Predictions of a model fitted to DFT for possibly hypothetical materials

Compound & Space group & Case & Theory & Remark & Result \\
\hline
Y3MoPd12Au12 & P63/mmc, #194 & - & ML-DFT-r2SCAN & - & reflectance R(λ_dip) 52.5 % \\
ZnAl2SnAs4 & I-42m, #121 & for T = 300 K & ML-r²SCAN+rVV10 & - & Γ_4ph as a percentage of Γ_total for heat-carrying phonons 9.4 \\
LaHO & P4/nmm, #129 & for T = 300 K & ML-DFT-r2SCAN & - & lattice component of thermal conductivity (κl) 12.1 W/m·K \\
Sc2TaSi18W3 & R3 & - & ML-DFT-r2SCAN & - & elastic modulus (E) 255 GPa \\
RaFe4Os2O11 & C2/c, #15 & - & ML-DFT-r2SCAN & - & spin-wave bandwidth 173 meV \\
KLaNiO4 & P4/nmm, #129 & - & ML-DFT-r2SCAN & - & electron Fröhlich coupling constant 1.76 \\
La6Y2Si19 & Imm2, #44 & - & ML-DFT-r2SCAN & - & hyperbolic bandwidth 0.000 eV \\
EuAgF5 & C2/c & - & ML-r²SCAN shifted to the HSE06 gap & - & photon energy at which the direct absorption coefficient reaches 1 μm⁻¹ 2.60 eV \\
CdV2O6 & C2/c, #15 & - & ML-DFT-r2SCAN & - & estimated smallest direct band-gap energy Eg,dir 3.16 eV \\
Cu3Al2O8 & P-1, #2 & - & ML-r²SCAN+U & - & Debye temperature (ΘD) 586 K \\
PdSc5S4 & P4mm, #99 & - & ML-DFT-r2SCAN & - & Im ε_inter at ħω = 2 eV 6.32 \\
CsCuIrAu9 & P312 & - & ML-DFT-r2SCAN & - & bulk resistivity × electron mean free path 22.0 ×10⁻¹⁶ Ω m² \\
amorphous P29Sb7Te64 & - & - & ML-r²SCAN+rVV10 & a learned potential made the glass & mean coordination 2.5 \\
Zr3C2As2 & P-3m1, #164 & - & ML-DFT-r2SCAN & - & unscreened Drude plasma frequency ħω_p 3.49 eV \\
V2Rh3Cd & P4/mmm, #123 & - & ML-DFT-r2SCAN & - & Im ε_inter at ħω = 5 eV 8.8 \\
AuMg2FeO6 & P-1, #2 & for T = 300 K & ML-r²SCAN+U & - & median τ of heat-carrying phonons 14.1 ps \\
Ca4La12Cu3Tc4Pd & P63mc, #186 & - & ML-DFT-r2SCAN & - & solar absorptivity of the opaque material 39.5 % \\
YErNb5Pd2Se13 & Cm, #8 & - & ML-r²SCAN+rVV10 & - & reflectance R(λ_dip) 34.1 % \\
Cs4V2O3S4 & Pnma, #62 & - & ML-DFT-HSE06 & - & estimated smallest direct band-gap energy Eg,dir 2.74 eV \\
CuNi4AgRu2 & C2 & - & ML-DFT-r2SCAN & - & unscreened Drude plasma frequency ħω_p 3.49 eV \\
Hf2ScPS2 & Imm2 & - & ML-DFT-r2SCAN & - & bulk resistivity × electron mean free path 26.9 ×10⁻¹⁶ Ω m² \\
Rb2Li2CeSe4 & P42/mcm, #132 & - & ML-r²SCAN+SOC & - & spin splitting of the valence band 0.00 meV \\
Y2ZnSe4 & Fd-3m & - & ML-r²SCAN and r²SCAN+rVV10 & - & ionic dielectric constant 8.0 \\
CaRu3Au2 & P6/mmm, #191 & - & ML-DFT-r2SCAN & - & ωp,min 3.40 eV \\